Surrogate-model predictions for materials that may not exist (not simulated directly).

The (010) surface of monoclinic As2BBaKO8 (space group Cc) was studied in ML-RPBE, where its Ead of H using RPBE equals 0.41 eV.
Within an ML model of a learned potential, amorphous Si0.61Y0.39O0.94N0.576 is found to have a density of 3.83 g/cm3.
Within ML-r2SCAN+rVV10 with HSE06 band edges, a TcP3(100) [Pnma]/bismuth indate (001) [Pcca] heterostructure is found to have a ΔEv (film relative to the substrate) of 1.58 eV.
a lanthanum(111) coating on zinc tungstate (010) was studied in ML-r2SCAN+rVV10 with HSE06 band edges, where its Schottky barrier to the conduction band equals 0.41 eV.
Within ML-r2SCAN with HSE06's shift, amorphous Sn7Si4S89 (remark: a learned potential made the glass; this method failed a lab check) is found to have a predicted Tauc-plot optical bandgap of 1.97 eV.
Within ML-r2SCAN+rVV10, Fm-3m Pt(110) on P63/mmc K3Bi(0001) (remark: this method failed a lab check) is found to have a work of separation of 1.90 J/m².
orthorhombic BiIn6La (space group Cmm2) was studied in ML-DFT-r2SCAN, where its plasma frequency equals 4.66 eV.
a ScAlCO(01-12) [R-3m]/lanthanum vanadate (001) [P2_1/c] heterostructure, fit 2 was studied in ML-r2SCAN+rVV10 with HSE06 band edges, where its ΔEv (film relative to the substrate) equals 4.40 eV.
hexagonal CuLi6Te2 (space group P-62m) was studied in ML-r2SCAN+rVV10, where its bulk modulus equals 30.9 GPa.
The (101) surface of orthorhombic AlNiS6Zn4 (space group C222) was studied in ML-DFT-r2SCAN, where its r²SCAN adsorption energy of OH equals -0.51 eV.
Within ML-DFT-r2SCAN, cadmium sulfide (10-10) contacted by HfMo2 is found to have a specific interface energy γi of 0.10 J/m².
The (01-12) surface of CaMgS2 (space group R-3m) was studied in ML-r2SCAN+rVV10, where its IP equals 5.61 eV.